Estimates for ideal, clean interfaces

Formula  Method  Remark  Result
hexagonal BaAg5(0001)/trigonal Cs2PtC2(10-10)  ML-estimated r²SCAN+rVV10  this method failed a lab check: work of separation  separation work 0.41 J/m2
hexagonal NiAs(10-10)/cubic CdSe(100)  ML-estimated r²SCAN+rVV10  this method failed a lab check: work of separation  separation work 0.48 J/m2
P63mc AlN(10-10) on P-31m Li2ZrF6(10-10)  ML-estimated r²SCAN+rVV10  -  separation work 1.43 J/m2
cubic TiC(100)/cubic LaTe(100)  ML-estimated r²SCAN+rVV10  -  separation work 1.39 J/m2
H-phase Ti2AlN(0001)/L21 Co2MnGe(111)  ML-estimated r²SCAN+rVV10  -  separation work 5.25 J/m2
NaCl-type PaAs(100)/tetragonal Ba2CaWO6(110)  ML-estimated r²SCAN+rVV10  this method failed a lab check: work of separation  separation work 2.2 J/m2
rhombohedral KLuS2(0001)/trigonal TiS2(0001)  ML-estimated r²SCAN+rVV10  -  separation work 0.41 J/m2
Pm-3m NdCd(100) on Fm-3m HgPo(100)  ML-estimated r²SCAN+rVV10  -  separation work 2.43 J/m2
Fm-3m ZrO2(111) on Fd-3m C(110)  ML-estimated r²SCAN+rVV10  -  separation work 1.49 J/m2
cubic ScSe(100)/hexagonal Co(10-10)  ML-estimated r²SCAN+rVV10  -  separation work 2.64 J/m2
hexagonal Mo2GaC(0001)/cubic NbO(100)  ML-estimated r²SCAN+rVV10  -  separation work 4.73 J/m2
cubic ScPd3(111)/hexagonal TaSi2(0001)  ML-estimated r²SCAN+rVV10  -  separation work 3.93 J/m2
Pnma SrCaSn(100) on P-3m1 CaZn2P2(0001)  ML-estimated r²SCAN+rVV10  -  separation work 1.07 J/m2
orthorhombic BaI2(001)/low-BaSi2O5(100)  ML-estimated r²SCAN+rVV10  -  separation work 0.4 J/m2
cubic GaP(110)/orthorhombic perovskite NaMgF3(001)  ML-estimated r²SCAN+rVV10  -  separation work 0.81 J/m2
cubic SrPd2(100)/hexagonal Hf(0001)  ML-estimated r²SCAN+rVV10  -  separation work 3.4 J/m2
antiperovskite Ti3AlC(100)/rhombohedral CaPtF6(11-20)  ML-estimated r²SCAN+rVV10  this method failed a lab check: work of separation  separation work 3.79 J/m2
TiSi2(010) (Fddd)/tetragonal CdGeAs2(110)  ML-estimated r²SCAN+rVV10  this method failed a lab check: work of separation  separation work 1.57 J/m2
antifluorite K2Te(110)/tetragonal AlInP2(100) [zincblende (110)]  ML-estimated r²SCAN+rVV10  -  separation work 0.62 J/m2
P-62m Pd2Si(11-21) on F-43m ScNiBi(110)  ML-estimated r²SCAN+rVV10  this method failed a lab check: work of separation  separation work 2.2 J/m2
rhombohedral B13C2(01-12)/cubic LaZn(110)  ML-estimated r²SCAN+rVV10  -  separation work 3.5 J/m2
orthorhombic V2B3(010)/tetragonal Nb5Te4(110)  ML-estimated r²SCAN+rVV10  -  separation work 2.36 J/m2
hexagonal AuSn(10-10)/hexagonal WC(10-11)  ML-estimated r²SCAN+rVV10  -  separation work 2.45 J/m2
rutile-type IrO2(110)/orthorhombic GaO2H(100)  ML-estimated r²SCAN+rVV10  this method failed a lab check: work of separation  separation work 1.1 J/m2
face-centered cubic Au(100)/CrSi2-type NbGe2(10-11)  ML-estimated r²SCAN+rVV10  -  separation work 2.55 J/m2
Al(001) on AlN(11−20) (wurtzite structure)  ML-estimated r²SCAN+rVV10  this method failed its lab check  ideal work of separation (W_sep) 1.98 J/m2
Cmcm BaZnOS(010) on Pnma Li3PO4(101)  ML-estimated r²SCAN+rVV10  -  separation work 0.55 J/m2
rhombohedral B(01-12)/hexagonal GaN(10-10)  ML-estimated r²SCAN+rVV10  -  separation work 2.79 J/m2
thortveitite-type Lu2Si2O7(110)/tetragonal SmSF(001)  ML-estimated r²SCAN+rVV10  -  separation work 0.75 J/m2
hexagonal LaZn5(0001)/β-BeO2H2(101)  ML-estimated r²SCAN+rVV10  this method failed a lab check: work of separation  separation work 0.65 J/m2
hexagonal Pm(0001)/hexagonal Ta3AlC2(0001)  ML-estimated r²SCAN+rVV10  -  separation work 3.4 J/m2
rhombohedral KErS2(0001)/tetragonal Pr2O2Te(101)  ML-estimated r²SCAN+rVV10  -  separation work 1.1 J/m2